(310)-oriented In₈Al₄SbAs₁₁ surface [Cm]
functional: ML-r²SCAN+rVV10
surface energy: 0.8 J/m2

AlSn on a-HfO₂
functional: ML-r2SCAN
remark: a learned potential made the glass; this method failed a lab check
effective work function: 3.6 eV

O [R3̄], substitutional nitrogen dopant
functional: ML-DD-RSH-CAM
remark: further charges may be stable
transition level above valence band (0/-1): 4.7 eV

Fe(110) on Ta-ended TaB2(0001) (aluminium diboride structure)
functional: ML-r²SCAN+rVV10
remark: this method failed a lab check
work of separation: 5.4 J/m²

potassium platinum gold sulfide (K₂PtAu₄S₄) [Ibam], 300 K
functional: ML-r2SCAN
isotopically pure lattice thermal conductivity: 0.7 W/(m K)

Tl2Mg4Zn3Hf3S16 [P2]
functional: ML-r2SCAN
estimated band gap: 1.3 eV

a-SiO₂/a-HfO₂ interface with Ba–Nd oxide interlayer (cation ratio 75:25)
functional: ML-r2SCAN
remark: a learned potential made the glass; this method failed a lab check; the HfO2 is largely crystalline
threshold shift: -1.20 V

CaGeO₃ [Pnma], antimony at the oxygen position, at the defect's most favorable μ limit
functional: ML-r²SCAN with HSE06 band edges
remark: further charges may be stable
formation energy with Fermi level in mid gap: 5.4 eV

Y₁₀Hf₃NbBr₆N₁₁ [C2]
functional: ML-r2SCAN
bulk modulus: 89 GPa

In₀.₇₇Si₀.₁₃W₀.₀₆Mg₀.₀₄O₁.₆₃₅ glass
functional: ML-r²SCAN+rVV10
remark: a learned potential made the glass
Young's modulus: 98 GPa

HfGeRu₆Rh₃O₁₉ [R3]
functional: ML-r2SCAN
shear modulus: 100 GPa

WN (101̄0) deposited on AlInP₂ (001) [zincblende (100)]
functional: ML-r²SCAN+rVV10 with HSE06 band edges
remark: this method failed a lab check
electron barrier: 1.6 eV

dysprosium aluminum sulfide (DyAlS₃) [Pnma], (121) face
functional: ML-r2SCAN
remark: 4f levels left out
ionization potential: 6.3 eV

(100)-oriented Zn₃In₂GaSb₃Te₃ surface [Pmm2]
functional: ML-r²SCAN+rVV10
surface energy: 0.5 J/m2

MgPd/InAs (110) interface
functional: ML-r2SCAN
interface energy: 0.6 J/m²

strontium lanthanum phosphide (Sr₃LaP₃) [P2₁3]
functional: ML-HSE06
electronic permittivity: 8